Estimates for ideal, clean interfaces

Pt₂Si(101) on KSmS₂(10-14); estimated r²SCAN+rVV10 (remark: this method failed a lab check: work of separation); work of separation 0.97 J/m²
P-62m Pd2Si(10-10) on Pnma NiGe(011); estimated r²SCAN+rVV10; work of separation 2.46 J/m²
Co₂MnAl(111) on Ti₂GaC(0001); estimated r²SCAN+rVV10; work of separation 4.85 J/m²
MgI₂(01-11) on NaHoS₂(10-14); estimated r²SCAN+rVV10; work of separation 0.43 J/m²
BaAgP(0001) on InSb(111)A; estimated r²SCAN+rVV10; work of separation 0.91 J/m²
Im-3m Cr(100) on F-43m YNiSb(110); estimated r²SCAN+rVV10 (remark: this method failed a lab check: work of separation); work of separation 2.18 J/m²
NiSi₂(111) on Ga(001); estimated r²SCAN+rVV10; work of separation 1.51 J/m²
Cmcm ZrSi(010) on Fm-3m NaCl(100); estimated r²SCAN+rVV10 (remark: this method failed a lab check: work of separation); work of separation 0.57 J/m²